Estimated by a model fitted to DFT

{"compound": "C", "space_group": "Fd-3m", "system": "I migration by the interstitial mechanism, diamond-cubic, charge 0", "method": "surrogate r2SCAN", "energy barrier for diffusion (excluding formation) [eV]": 5.55}
{"compound": "ZrO2", "space_group": "P42/nmc", "system": "Mn_i(+3), tetragonal", "method": "ML-estimated HSE06", "hopping barrier for long-range diffusion [eV]": 2.12}
{"compound": "Ta", "space_group": "Im-3m", "system": "Sc_Ta–V_Ta complex, bcc", "method": "surrogate r2SCAN", "long-range migration barrier [eV]": 0.84}
{"compound": "ZnS", "space_group": "F-43m", "system": "W migration by the interstitial mechanism, zinc-blende, charge +1", "method": "ML-r2SCAN", "migration barrier [eV]": 1.08}
{"compound": "ZnSe", "space_group": "F-43m", "system": "Sn migration by the vacancy mechanism, zinc-blende, on Zn's site, paired with a vacancy of Zn, charge 0", "method": "estimated r2SCAN", "kinetic barrier to long-range diffusion [eV]": 1.64}
{"compound": "GaAs", "space_group": "F-43m", "system": "diffusing Ta interstitials in the +3 charge state, zinc-blende", "method": "estimated r2SCAN", "rate-limiting migration barrier [eV]": 1.81}
{"compound": "hexagonal La2O3", "space_group": "P-3m1, no. 164", "system": "vanadium diffusing interstitially, +3 charge state", "method": "ML-predicted r2SCAN", "migration barrier [eV]": 1.61}
{"compound": "fluorite-type NiSi2", "system": "Sc on the Si site paired with a Si vacancy", "method": "estimated r2SCAN", "energy barrier for diffusion (excluding formation) [eV]": 1.84}